Surrogate-model predictions (not simulated directly).

ML-r2SCAN meta-GGA run on Ga2O4Sr (P21) finished: shear modulus = 37.2 GPa
ML-r2SCAN+U+rVV10 run on F6FeGe2 (P-1) (remark: without LO-TO splitting) finished: highest zone-center phonon frequency = 535 cm-1
ML-r2SCAN meta-GGA run on CuKS4TiZn (Ama2) finished: predicted band gap = 1.87 eV
ML-r2SCAN+rVV10 run on BaI4K2 (C2/m) finished: predicted band gap = 4.11 eV